Estimates for ideal, clean interfaces

| compound | method | separation work [J/m2] |
|---|---|---|
| film of ScPt(110) on PtSn₂(111) | ML-estimated r2SCAN+rVV10 | 1.73 |